GeAsTeSe glass (atomic ratio Ge:As:Te:Se = 43:9:21:27) / ML-r2SCAN with HSE06's shift (remark: a learned potential made the glass; this method failed a lab check) / estimated Tauc gap: 0.62 eV
Cs8K12Al5F35 (P21) / ML-r2SCAN / estimated band gap: 6.68 eV
CrMo2YO6 (Pnma) / ML-r2SCAN+U / formation energy: -2.54 eV per atom
TlSbSe2 (P21/m) / ML-r2SCAN+rVV10 / formation energy: -0.39 eV per atom